Estimates for ideal, clean interfaces

Q: What does ML-estimated r2SCAN+rVV10 give for P63/mmc BaAgSb(11-20) on Fddd RuGa2(001)?
A: The interface separation energy is 1.68 J m⁻².

Q: What does ML-estimated r2SCAN+rVV10 give for Rh (100)/hexagonal BN (0001) (remark: this method failed a lab check: work of separation)?
A: The interface separation energy is 0.78 J m⁻².

Q: What does ML-estimated r2SCAN+rVV10 give for RhSi (110)/Ca3SnO (110) (remark: this method failed a lab check: work of separation)?
A: The interface separation energy is 1.95 J m⁻².

Task: estimate the ML-estimated r2SCAN+rVV10 result for TiB2 (0001)/MgPd (100).
Answer: interface separation energy 4.3 J m⁻²

Task: estimate the ML-estimated r2SCAN+rVV10 result for Ni3Si (100)/SrRuO3 (010).
Answer: interface separation energy 3.63 J m⁻²

Task: estimate the ML-estimated r2SCAN+rVV10 result for CuTe (001)/In (110).
Answer: interface separation energy 0.43 J m⁻²

Task: estimate the ML-estimated r2SCAN+rVV10 result for W(110) on SiC(10−10) (4H structure) (remark: this method failed its lab check).
Answer: work of interfacial separation per unit area 3.87 J m⁻²

Task: estimate the ML-estimated r2SCAN+rVV10 result for GaSb (110)/InAs (110).
Answer: interface separation energy 1.4 J m⁻²